Surrogate-model predictions

The oxygen-tin pair (O(C)–Sn(Si)) in 4H-silicon carbide [P6_3mc] was studied in ML-predicted HSE06 (remark: shallow levels aren't counted), where its trap level E_t − E_v (2+/+) equals 1.73 eV.

Within ML-HSE06, Ti on Hf's site next to W on Hf's site in monoclinic HfO2 [P21/c] (remark: shallow levels aren't counted) is found to have a trap depth E_c − E_t (0/-) of 1.88 eV.